Estimated by a model fitted to DFT

compound  functional  remark  result
Mo(110) on LiAlO2(100) (γ-LiAlO2 structure)  ML-r2SCAN+rVV10  this method failed a lab check: a work of adhesion's change between two substrates  reversible work per unit area to separate the interface into two free surfaces 1.17 J m⁻²
NiGe(101)/CaI2(0001) junction  ML-r2SCAN+rVV10  this method failed a lab check: work of separation  work per unit area to separate the interface into two free surfaces 0.25 J m⁻²
C2/m Nb2Se(001) on C2/m In2Ge2O7(010)  ML-r2SCAN+rVV10  this method failed a lab check: work of separation  work per unit area to separate the interface into two free surfaces 1.2 J m⁻²
P63/mmc La(0001) on Fm-3m BaO(100)  ML-r2SCAN+rVV10  this method failed a lab check: work of separation  work per unit area to separate the interface into two free surfaces 0.91 J m⁻²
Hf2Ge(211)/Ag(111) junction  ML-r2SCAN+rVV10  -  work per unit area to separate the interface into two free surfaces 2.46 J m⁻²
R-3m PtCoO2(01-12) on Pmmn RuB2(001)  ML-r2SCAN+rVV10  -  work per unit area to separate the interface into two free surfaces 2.41 J m⁻²
BaSnO3(110)/ZnSnP2(110) junction  ML-r2SCAN+rVV10  -  work per unit area to separate the interface into two free surfaces 1.38 J m⁻²
Ti3AlN(110)/Ca3WO6(10-1) junction  ML-r2SCAN+rVV10  this method failed a lab check: work of separation  work per unit area to separate the interface into two free surfaces 2.83 J m⁻²